(100)-oriented Cu2ZnPtSe3S surface in P1 by ML-r²SCAN -> surface energy 0.47 J/m²
LuVO4 in I41/amd, substitutional phosphorus impurity at the oxygen site, in the growth that favours it most by ML-r²SCAN with HSE06 band edges (remark: further charges may be stable) -> formation energy with Fermi level in mid gap 3.95 eV
(221)-oriented W3Rh surface in Pm-3n by ML-r²SCAN+rVV10 -> surface energy 3.55 J/m²
(20-1)-oriented Sc5HfC4 surface in C2/m by ML-r²SCAN -> work function 3.35 eV
Li4HfS4 in C2/m by ML-r²SCAN -> hole mass 0.81 m_e
Ge2SeS3 in Cm by ML-HSE06 -> electronic permittivity 4.51
Ru in P63/mmc, dilute solid solution of titanium by ML-r²SCAN -> heat of solution from its element -1.09 eV
amorphous germanium-boron-tellurium (36 at.% Ge, 23 at.% B and 41 at.% Te) by ML-r²SCAN+rVV10 (remark: a learned potential made the glass) -> formation energy 0.10 eV/atom